ML estimates for materials that may not exist (not first-principles results).

ML-HSE06 + SOC run on In0.3125Al0.6875P/Al0.875Ga0.125As0.8125P0.1875 on GaAs(001) (remark: this method failed a lab check) finished: valence-band offset (In0.3125Al0.6875P minus Al0.875Ga0.125As0.8125P0.1875) = -0.26 eV
ML-HSE06 + SOC run on AlxGa1−xP (x = 0.0625)/Al0.625Ga0.375As0.4375Sb0.5625 interface, pseudomorphic on GaP(001) (remark: this method failed a lab check) finished: valence-band offset (Al0.0625Ga0.9375P minus Al0.625Ga0.375As0.4375Sb0.5625) = -1.19 eV
ML-HSE06 + SOC run on AlP1−xSbx (x = 0.75)/InAs1−xSbx (x = 0.25) interface, pseudomorphic on AlAs0.25Sb0.75(001) (remark: this method failed a lab check) finished: valence-band offset (AlP0.25Sb0.75 minus InAs0.75Sb0.25) = -0.26 eV
ML-HSE06 + SOC run on Zn0.125Cd0.625Mg0.25Te/Hg0.375Cd0.625Se0.5625Te0.4375 on CdTe(001) (remark: this method failed a lab check) finished: valence-band offset (Zn0.125Cd0.625Mg0.25Te minus Hg0.375Cd0.625Se0.5625Te0.4375) = -0.15 eV